Crystal & Symmetry & Functional & Effective mass of electrons [m₀] \\
\hline
InSnIBr2 & P1 & ML-r2SCAN+rVV10 & 0.53 \\